Estimates for ideal, clean interfaces

compound; theory; remark; ideal work of separation [J m-2]
cubic TmMg(100)/hexagonal V₂AlC(101̄0) junction; ML-r2SCAN+rVV10; -; 2.46
orthorhombic PtGeSe(010)/cubic Si(100) junction; ML-r2SCAN+rVV10; -; 1.69
CuAu(101) on NiSi(210); ML-r2SCAN+rVV10; this method has passed no lab check, and failed one on pairs that react; 2.61
Fm-3m PtIn2(111) on P-3m1 La2O2Se(0001); ML-r2SCAN+rVV10; this method failed a lab check: work of separation; 0.71
cubic ScAl₃(100)/cubic PmPo(100) junction; ML-r2SCAN+rVV10; -; 1.25
Ce(001) on LiCl(110); ML-r2SCAN+rVV10; this method failed a lab check: a work of adhesion's change between two substrates; 0.6
trigonal La₂O₃(011̄1)/rhombohedral RbDyS₂(112̄0) junction; ML-r2SCAN+rVV10; -; 1.06
Fe(110) on YAlO₃(010); ML-r2SCAN+rVV10; this method failed a lab check: a work of adhesion's change between two substrates; 2.34
Fm-3m CdF2(110) on R-3c Ga2O3(01-12); ML-r2SCAN+rVV10; -; 1.31
orthorhombic InS(010)/cubic GeTe(110) junction; ML-r2SCAN+rVV10; -; 0.3
fcc Cu(110)/orthorhombic Pb₂OClF(001) junction; ML-r2SCAN+rVV10; this method failed a lab check: work of separation; 0.78
rhombohedral Pt₃Te₄(0001)/M-NdNbO₄(221̄) junction; ML-r2SCAN+rVV10; this method failed a lab check: work of separation; 0.52
Pmmn TaNi3(100) on Fm-3m LaH2(110); ML-r2SCAN+rVV10; -; 1.89
tetragonal Pt₂Si(101)/TiSi₂(010) [Cmcm] junction; ML-r2SCAN+rVV10; -; 3.41
hexagonal BaAgP(101̄0)/cotunnite-type BaH₂(011) junction; ML-r2SCAN+rVV10; -; 0.67
orthorhombic NiSi(011)/tetragonal CoPt(001) junction; ML-r2SCAN+rVV10; -; 3.69
Pbam Y4C5(010) on I4/m Nb5Se4(110); ML-r2SCAN+rVV10; -; 2.01
Immm V3B4(001) on P41212 Ti5Si4(101); ML-r2SCAN+rVV10; -; 4.67
P-6m2 WC(10-11) on P-421c Pd4S(110); ML-r2SCAN+rVV10; -; 4.53
trigonal HfTe₂(0001)/PbFCl-type LaSF(001) junction; ML-r2SCAN+rVV10; this method failed a lab check: work of separation; 0.28
I-42m Zr3GeO8(001) on Fd-3m Lu2Ti2O7(100); ML-r2SCAN+rVV10; -; 1.89
tetragonal MoSi₂(001)/monoclinic Sc₂Si₂O₇(010) junction; ML-r2SCAN+rVV10; this method failed a lab check: work of separation; 1.68
trirutile MgSb₂O₆(001)/cubic BaSnO₃(100) junction; ML-r2SCAN+rVV10; -; 1.66
cubic TiRu(100)/rhombohedral RbTbSe₂(0001) junction; ML-r2SCAN+rVV10; this method failed a lab check: work of separation; 0.6